Neural-network predictions for real and hypothetical materials:

[ML-r2SCAN] TmMoO4F (P21/c) (remark: 4f levels left out): predicted bandgap energy = 4.1 eV
[ML-r²SCAN+rVV10] amorphous Sc–Zr–W–O–N (22.8 at.% Sc, 8.2 at.% Zr, 6.3 at.% W, 48.9 at.% O and 13.8 at.% N) (remark: a learned potential made the glass): mass density (ρ) = 5.1 g/cm³
[ML-r²SCAN with HSE06's shift] amorphous InTeSe (atomic ratio In:Te:Se = 13:62:25) (remark: a learned potential made the glass; this method failed a lab check): predicted Tauc optical gap = 0.7 eV
[ML-r2SCAN] crystalline Ta3TiN4/ZrO2, with 2 O/nm² at the interface (remark: a learned potential made the glass): W_sep (unrelaxed) = 3.8 J/m2
[ML-r2SCAN] Fe3O3(AsO4) (R3m): conduction-band effective mass = 18 m_e
[ML-r2SCAN] Mg16ZnCd3Te4S16 (P-1), neutral Cd vacancy, Cd-rich: ΔEf = 2.0 eV
[ML-r²SCAN with HSE06 band edges] Sc2Se3 (#70), native Sc interstitial, at the chemical potential limit most favorable to the defect (remark: further charges may be stable): formation energy with the Fermi level at midgap = -1.5 eV
[ML-BEEF-vdW, on RPBE's structures] Pt2AuGe (001) surface (#123): BEEF-vdW-computed energy of adsorption for CO = -0.6 eV
[ML-r2SCAN] amorphous SiO2/HfO2 with a mixed-oxide dipole layer (50% Dy, 50% Mo) (remark: a learned potential made the glass; this method failed a lab check; the HfO2 is largely crystalline): threshold voltage shift = -0.24 V
[ML-r²SCAN with HSE06 band edges] Si3P4 (#215), Ge-for-P substitution (remark: further charges may be stable): (0/-) charge transition level above the VBM = 0.6 eV
[ML-r2SCAN] Zr2Ba5N6 (#15): effective mass of a hole (m*h) = 4 m_e
[ML-r²SCAN+rVV10] Bi (I4/mcm), (100) surface: electron work function = 4.1 eV